Neural-network predictions for known or invented materials (not calculations):

ML-r2SCAN+rVV10 run on Pm-3m YMg(100) on I4/mmm Ca2ZnN2(001), fit 2 (remark: this method failed a lab check) finished: separation work = 1.75 J m-2
an ML model of a dielectric-dependent hybrid + spin-orbit coupling run on β-AlGa0.75In0.25O3/β-Al1.5In0.25Ga0.25O3 on a (010) β-Ga2O3 substrate (remark: this method failed a lab check) finished: band offset VBM(β-AlIn0.25Ga0.75O3) − VBM(β-Al1.5In0.25Ga0.25O3) = 0.11 eV
ML-r2SCAN+rVV10 run on AgSbS (space group P1) finished: effective hole mass = 0.47 m_0
ML-r2SCAN and r2SCAN+rVV10 run on Er3CuSiS7 (space group P63) finished: static dielectric constant = 14.7